Rough figures, taken from calculations and perturbed at random

ferroelectric orthorhombic HfO$_2$, defect pair of a Mg-on-Hf substitution and a Sc-on-Hf substitution (MgHf–ScHf) by approximate HSE06 -> transition level above valence band (-1/-3) 1.22 eV